Learned estimates of DFT results for known or invented materials (not calculations)

Formula & Symmetry & Method & Remark & Lower limit of lattice thermal conductivity [W/m·K] \\
\hline
Y$_{3}$NiSi$_{3}$ & Imm2 & ML-DFT-r2SCAN & probably metallic, and in good metals electrons carry most of the heat & 0.99 \\
Sr$_{2}$GaSi$_{3}$ & Pmm2 & ML-DFT-r2SCAN & probably metallic, and in good metals electrons carry most of the heat & 0.800 \\